Calculated results with some random noise added

rhombohedral LiTaO3, diffusing In interstitials [+3] / approximate r2SCAN / activation energy for migration (within the (0 0 1) plane) 3.54 eV
InGaZnO4 in P2/m, interstitial Fe diffusion, ordered crystalline, charge +3, unpaired electrons: 5 / approximate r2SCAN / long-range migration barrier (along [0 1 0]) 0.18 eV